## K₂Rh₂PaSe₆ in C2/m
ML-r2SCAN+rVV10 results
predicted bandgap: 0.3 eV

## MnPt₃Au₂ in P3̄m1
ML-DFT-r2SCAN results
predicted bandgap: 0.0 eV

## VAu in R-3m
ML-DFT-r2SCAN results
predicted bandgap: 0.0 eV

## InOsO3 in P-31c
ML-DFT-r2SCAN results
predicted bandgap: 0.0 eV